Approximate values: calculated results with some random noise added.

Next is the Σ19(331) GB of Rh decorated with S in interstice 1, where approximate r²SCAN (Ansatz, on a learned potential's structure, grain ang: 18, mesh ang: 32, relaxed ang: 12) puts the segregation energy per defect at about -1.1 eV.
Here the transition level above valence band (+2/+1) for Al on Si's site next to S on O's site in alpha-quartz SiO2 (P3221) is given by approximate PBE0 as 2.28 eV.
Modelling Mg in place of Al, Ga or In at the interface of In0.5Al0.5P on In0.5Ga0.5P(001) (0.78×10¹⁴ per cm²) with approximate r2SCAN meta-GGA, one finds that the segregation energy (from the interior of In0.5Ga0.5P) is about 0.1 eV.
If approximate HSE06 hybrid DFT is used for a pair made of substitutional S on the O site and substitutional Sc on the Hf site (S(O)–Sc(Hf)) in monoclinic HfO₂ (remark: a level of S_O–Sc_Hf may be missing), the resulting metastable transition level below conduction band (0/-1) is 3.65 eV.
Turning to Sb migration by the interstitial mechanism in C (Fd-3m, diamond-cubic, charge +1, unpaired electrons: 2) (remark: The final single points moved r2SCAN's barrier by +0.16 eV, so it depends on the k-points, or on which electronic state a run finds; If the spin changes on the way, to 0 unpaired electrons, the barrier in r2SCAN could be as low as 5.20 eV; If the spin changes on the way, to 0 unpaired electrons, the barrier in HSE06 could be as low as 5.27 eV), the approximate r2SCAN meta-GGA migration barrier (in all three dimensions) amounts to 6.8 eV.
At the approximate r²SCAN+rVV10 with HSE06 band edges level, the conduction offset (film less substrate) for the GaSe (0001) (P6₃/mmc)/In₂Se₃ (101̄0) (P6₁) heterojunction is 0.9 eV.
For a pair made of substitutional C on the P site and a vacant In site (C(P)–Va(In)) in InP (remark: C_P–v_In can rearrange into a lower defect), the metastable transition level below conduction band (-2/-3) at the approximate HSE06 hybrid DFT level of theory is about 0.8 eV.
In the case of the Mo–vacancy pair moving on the Cu sublattice in Cu, the activation energy of diffusion from approximate r2SCAN meta-GGA is 2.05 eV.
At the approximate HSE06 with spin–orbit coupling level, the hole barrier from the first layer into the second for In0.6875Ga0.3125P/InP on InP(110) is 0.3 eV.
Going by approximate r2SCAN meta-GGA, the metastable transition level above valence band (+1/0) for a pair made of substitutional F on the O site and substitutional F on the O site (F(O)–F(O)) in sinoite (Si₂N₂O) should be about 1.78 eV.
Modelling a vacancy of O next to a vacancy of Si in ZrSiO4 (I41/amd) (remark: the host may rearrange around v_O–v_Si(+1); v_O–v_Si can rearrange into a lower defect) with approximate PBE0, one finds that the transition level above valence band (+1/-2) is 3.2 eV.
What does approximate r2SCAN meta-GGA give for the free energy of segregation to grain boundaries of Pd in Au at 750 K? about 0.00 eV.
The approximate r²SCAN with HSE06 band edges number for the hole barrier of Ti₃Pt₅/6H-SiC (0001) (remark: this method failed its lab check) is 1.77 eV.
Note on a pair made of substitutional Mg on the Hf site and substitutional W on the Hf site (Mg(Hf)–W(Hf)) in baddeleyite-type HfO₂: binding energy (positive if they attract) (between neutral defects) with approximate HSE06 hybrid DFT is 5.4 eV.
